Estimates, from a fitted model

Each compound, then its ML-estimated fundamental band gap [eV]
FeAsS0.4Se0.6, 0.26
Ga2SeS0.99Te0.01, 2.3
CsPbI0.54Br2.46, 2.3
ZnSc2S0.2Se3.8, 1.4
DyFe2BO6, 2.1
As1.7O0.3Te2Se, 0.78
Ca2Ba2As2S, 1.3
KGeI2.3Re0.7, 1.7